Estimated by a model fitted to DFT

compound; symmetry; case; functional; remark; result
monoclinic HfO2; P21/c; C on Hf's site next to W on Hf's site; ML-HSE06; -; pair binding energy ((C_Hf–W_Hf)^{+} from C_Hf^{0} + W_Hf^{+}, energy cost of separating the pair) 0.74 eV
alpha-quartz germanium dioxide; P3121; Al_Ge–La_Ge center; ML-estimated HSE06; -; pair binding energy (neutral pair from neutral constituents, energy cost of separating the pair) 1.32 eV
zinc selenide; -; Li_Zn–Mo_Zn center; ML-estimated HSE06; -; pair binding energy ((Li_Zn–Mo_Zn)^{+} from Li_Zn^{-} + Mo_Zn^{2+}, energy cost of separating the pair) 0.75 eV
4H-silicon carbide; -; defect pair of a vanadium dopant on a Si site and a Li interstitial defect; ML-HSE06; -; pair binding energy (neutral pair from neutral constituents, energy cost of separating the pair) 2.3 eV
gallium nitride; -; N_i–O_i center; ML-predicted HSE06; shallow levels aren't counted; (2-/-) level relative to the valence band maximum 3.18 eV
hexagonal boron nitride; -; Cl_N–Cl_i center; ML-estimated HSE06; -; pair binding energy (neutral pair from neutral constituents, energy cost of separating the pair) 2.87 eV
α-quartz silica; -; Be_Si–Na_i center; ML-predicted HSE06; -; pair binding energy (neutral pair from neutral constituents, energy cost of separating the pair) 7.16 eV
rutile tin dioxide; -; interstitial W diffusion, +1 charge state; ML-estimated HSE06; -; migration barrier 1.43 eV